Approximate values from a learned model for materials that may not exist:

According to ML-HSE, Pb2CdO3 (Cmc21) has a crystallographic density Dx of 8.04 g/cc.